ML-HSE06 gives Al2SiTe [P-4m2] an electronic dielectric constant of 9.5.
ML-HSE06 predicts that Ge4H20MnN2O10S2 [P-1] has an electronic dielectric constant of 2.71.
ML-r2SCAN gives Tb2Ge2O7 [Fd-3m] an ε_elec from r2SCAN of 4.10.
ML-r2SCANh predicts that Ba3PbO4 [Pmn21] has an electronic dielectric constant of 4.10.
ML-HSE06 predicts that CsPdSe [P2_1/c] has an electronic dielectric constant of 7.59.
ML-r2SCAN gives ordered CdSe0.2S0.8 [R3m] an ε_elec from r2SCAN of 5.69.
ML-HSE06 gives VO(PO4) [P4/nmm] an electronic dielectric constant of 3.71.
ML-HSE06 predicts that Zn3MnO4 [Pmn21] has an electronic dielectric constant of 3.84.
ML-HSE06 predicts that HfBe2Al2In2SiP8 [Pma2] has an electronic dielectric constant of 8.6.
ML-HSE06, on the structure from r2SCAN gives CuCa2P2O8 [P2_1/c] an electronic dielectric constant of 2.72.
ML-r2SCAN predicts that Ba4SrO5 [I4/m] has an ε_elec from r2SCAN of 3.88.
ML-r2SCAN predicts that Li3BiV2O8 [R3] has an ε_elec from r2SCAN of 3.92.
ML-HSE06 gives Ca11(GeN2)2N6 [P1] an electronic dielectric constant of 5.03.
ML-HSE06 gives Cs2SrNiF6 [Fm-3m] an electronic dielectric constant of 2.30.
ML-HSE06 predicts that VBr3 [P2_13] has an electronic dielectric constant of 4.27.
ML-r2SCAN predicts that CsGa(SeO4)2 [C2/m] has an electronic dielectric constant of 2.75.
ML-PBE0 predicts that YBO3 [Imma] has an electronic dielectric constant of 3.20.
ML-r2SCAN+U and HSE06 gives NaVSO3F4 [P21/m] an electronic dielectric constant of 2.27.
ML-r2SCAN predicts that GdNbO4 [C2/c] has an electronic dielectric constant of 4.61.
ML-r2SCAN gives Ba4BeInTe2As3 [P-1] an ε_elec from r2SCAN of 7.54.
ML-HSE06 predicts that Sr2YScFe2O8 [R3] has an electronic dielectric constant of 4.23.
ML-r2SCAN and HSE06 predicts that C18H16BrNO2 [P-1] has an electronic dielectric constant of 2.97.
ML-r2SCAN and r2SCAN+rVV10 gives Sc2SiSe5 [Fddd] an electronic dielectric constant of 7.18.
ML-r2SCAN predicts that Cs3Na3HoZn3H3O9 [C2/c] has an electronic dielectric constant of 3.08.